Surrogate-model predictions

tetragonal ZrO2, Hf(i) migration, charge state +4 | ML-DFT-r2SCAN | migration barrier 2.76 eV
zinc-blende BN, Y–vacancy pair moving on the B sublattice, charge state -3 | estimated DFT-r2SCAN | migration barrier 3.69 eV
Ga2O3 in C2/m, Cd migration by the vacancy mechanism, β-phase, on Ga's site, paired with a vacancy of Ga, charge -4 | estimated DFT-HSE06 | migration barrier 2.09 eV
C in Fd-3m, S migration by the interstitial mechanism, diamond-cubic, charge +2 | surrogate DFT-r2SCAN | migration barrier 2.65 eV
polar orthorhombic HfO2, In(i) migration, charge state +1 | ML-DFT-r2SCAN | migration barrier 1.66 eV
BAs in F-43m, Nb migration by the vacancy mechanism, zinc-blende, on B's site, paired with a vacancy of B, charge -1 | surrogate DFT-r2SCAN | migration barrier 3.75 eV
zircon-type HfSiO4, I–vacancy pair moving on the O sublattice, charge state +1 | ML-predicted DFT-r2SCAN | migration barrier 4.32 eV
zinc-blende GaAs, Ni(i) migration, charge state +2 | ML-DFT-r2SCAN | migration barrier 0.59 eV
zinc-blende ZnSe, Nb(i) migration, charge state +1 | ML-estimated DFT-r2SCAN | migration barrier 1.12 eV
rhombohedral LiTaO3, Co(i) migration, charge state +2 | ML-estimated DFT-HSE06 | migration barrier 1.54 eV
rock-salt TiN, Nb–vacancy pair moving on the N sublattice | estimated DFT-r2SCAN | migration barrier 3.74 eV
rutile SnO2, Ta(i) migration, charge state +2 | ML-estimated DFT-r2SCAN | migration barrier 1.73 eV